# ML estimates

| crystal | symmetry | system | functional | remark | result |
|---|---|---|---|---|---|
| Co5 Fe2 Li2 S4 | No. 11 | - | ML-DFT (r2SCAN) | - | Drude plasma energy ħΩ_p 1.5 eV |
| Bi | P63/mmc | dilute In solute | ML-r²SCAN+rVV10 | - | dissolution energy from the elemental solute 0.3 eV |
| Lu$_3$Si$_5$ contact on AlP (001) | - | - | ML-DFT (r2SCAN) | - | specific interfacial energy 0.3 J m⁻² |
| B4 Fe1 Y1 | No. 81 | - | ML-DFT (r2SCAN) | - | Drude plasma energy ħΩ_p 1.2 eV |
| lithium sulfate (Li$_2$SO$_4$) | No. 148 | - | ML-DFT (r2SCAN) | - | electron band mass 0.6 m0 |
| Er1 P3 Zn3 | No. 4 | - | ML-r²SCAN+rVV10 | - | average lattice thermal conductivity κ$_L$ at 300 K without isotope scattering (Boltzmann transport equation, r2SCAN) 3.1 W m-1 K-1 |
| amorphous Ba21Sb10Al41Se28 | - | - | ML-DFT (r2SCAN) | a learned potential made the glass | static dielectric constant 15 |
| (100) Na2 Te3 Zr1 surface | No. 12 | - | ML-DFT (r2SCAN) | - | VBM depth below vacuum 4.0 eV |